Learned estimates of DFT results for real and hypothetical materials (not calculations):

We ran ML-DFT-r2SCAN on Rh4PtAu5 in P4/mmm and found that its rigidity modulus is 50 GPa.

When As7Te in R-3m is calculated with ML-r2SCAN+rVV10, the rigidity modulus is 21 GPa.

When NaCrN2 in Fd-3m is calculated with ML-DFT-PBEsol, the rigidity modulus is 56 GPa.

When MgFe2Se4 in P-1 is calculated with ML-DFT-r2SCAN, the rigidity modulus is 18 GPa.